Estimates, from a fitted model

ML-estimated elastic stiffness c_44 [gigapascals]:
Zr0.3V0.7 is 20
Zn0.74Fe0.18Mg0.056Ca0.024Al2O4 (Fd-3m, cubic) is 150
MgCrCo is 61
FeClO4 is 18
Fe0.34Ni0.66 is 110
V0.9Mo0.1Se2 (P-3m1, trigonal) is 16
MoV is 50
Rb2SeBr6 is 9
aluminium monosulfide (AlS) is 10
RbSi2Br9 is 4.3
CdZn2 is 28
Ti1.19Ni0.81 is 57
Al0.1Y0.9N is 110